Approximate values from a learned model for possibly hypothetical materials (not calculations):

According to an ML model of a dielectric-dependent hybrid+SOC, the junction between Pb0.5Ca0.5HfO3 and BiScO3, strained to LaScO3 (001) (remark: this method failed a lab check) has a valence-band edge of Ca0.5Pb0.5HfO3 above that of BiScO3 of 0.21 eV.
According to an ML model of a dielectric-dependent hybrid+SOC, the junction between CaHfO3 and NaSb0.5Ta0.5O3, strained to SrTiO3 (001) (remark: this method failed a lab check) has a valence-band edge of CaHfO3 above that of NaTa0.5Sb0.5O3 of 0.32 eV.
According to an ML model of a dielectric-dependent hybrid+SOC, the junction between Pb0.5Sr0.5ZrO3 and LaIn0.5Al0.5O3, strained to LaInO3 (001) (remark: this method failed a lab check) has a valence-band edge of Sr0.5Pb0.5ZrO3 above that of LaAl0.5In0.5O3 of 0.76 eV.
According to an ML model of a dielectric-dependent hybrid+SOC, the junction between CaSnO3 and SrSn0.25Hf0.75O3, strained to PrScO3 (001) (remark: this method failed a lab check) has a valence-band edge of CaSnO3 above that of SrHf0.75Sn0.25O3 of -0.11 eV.
At the ML model of a dielectric-dependent hybrid+SOC level, the junction between β-Ga1.75In0.25O3 and β-AlGa0.5In0.5O3, strained to β-Al0.5In0.5GaO3 (001) (remark: this method failed a lab check) shows a valence-band edge of β-In0.25Ga1.75O3 above that of β-AlIn0.5Ga0.5O3 of 0.07 eV.
At the ML model of a dielectric-dependent hybrid+SOC level, the junction between β-In0.5Al1.5O3 and β-Al0.25In0.25Ga1.5O3, strained to β-Al0.75Ga1.25O3 (−201) (remark: this method failed a lab check) shows a valence-band edge of β-Al1.5In0.5O3 above that of β-Al0.25In0.25Ga1.5O3 of -0.15 eV.
At the ML model of a dielectric-dependent hybrid+SOC level, the junction between β-Al1.25In0.5Ga0.25O3 and β-Ga1.75In0.25O3, strained to β-Al1.25In0.5Ga0.25O3 (001) (remark: this method failed a lab check) shows a valence-band edge of β-Al1.25In0.5Ga0.25O3 above that of β-In0.25Ga1.75O3 of -0.16 eV.
At the ML model of a dielectric-dependent hybrid+SOC level, the junction between Ca0.5Pb0.5Zr0.25Hf0.75O3 and La0.5Bi0.5Sc0.5Lu0.5O3, strained to CaZr0.5Ge0.5O3 (001) (remark: this method failed a lab check) shows a valence-band edge of Ca0.5Pb0.5Zr0.25Hf0.75O3 above that of La0.5Bi0.5Sc0.5Lu0.5O3 of 0.18 eV.
At the ML model of a dielectric-dependent hybrid+SOC level, the junction between AgNbO3 and CaTiO3, strained to K0.5Na0.5NbO3 (001) (remark: this method failed a lab check) shows a valence-band edge of AgNbO3 above that of CaTiO3 of 0.77 eV.
At the ML model of a dielectric-dependent hybrid+SOC level, the junction between NaSbO3 and YGaO3, strained to La0.5Y0.5Sc0.75Lu0.25O3 (001) (remark: this method failed a lab check) shows a valence-band edge of NaSbO3 above that of YGaO3 of -0.51 eV.
According to an ML model of a dielectric-dependent hybrid+SOC, the junction between KNb0.75Ta0.25O3 and CaGeO3, strained to KTaO3 (001) (remark: this method failed a lab check) has a valence-band edge of KTa0.25Nb0.75O3 above that of CaGeO3 of 0.07 eV.
At the ML model of a dielectric-dependent hybrid+SOC level, the junction between LaScO3 and LaLu0.25Sc0.75O3, strained to SrHfO3 (001) (remark: this method failed a lab check) shows a valence-band edge of LaScO3 above that of LaSc0.75Lu0.25O3 of -0.19 eV.